Calculated results with some random noise added

## monoclinic HfO2 (P21/c), N on O's site next to Ta on Hf's site
approximate HSE06 hybrid DFT results
binding energy (positive if they attract) (N_O(-1) + Ta_Hf(0) → N_O–Ta_Hf(-1)): 0.26 eV